Estimates, from a fitted model

For each compound: ML-estimated band gap energy [eV]; ML-estimated formation enthalpy [eV/atom]; ML-estimated ε_∞
H2Pd3S7 1.47 -0.22 8.4
Sr$_{3}$GeI$_{2}$ 1.34 -1.41 6.3
GaAs$_{0.37}$P$_{0.63}$ 2.06 -0.48 9.6
Co$_{4}$Ta$_{1.85}$Nb$_{0.15}$O$_{9}$ (P$\bar{3}$c1, trigonal) 2.62 -2.12 4.63
Au0.1In0.9N 1.19 -0.04 7.8
Ag$_{2}$Si$_{2}$Cd$_{3}$S$_{8}$ (Aea2, orthorhombic) 2.72 -0.69 5.4
YAgSe$_{2}$ 1.86 -1.39 7.2
LuIn$_{3}$Se$_{6}$ 1.35 -0.97 7.6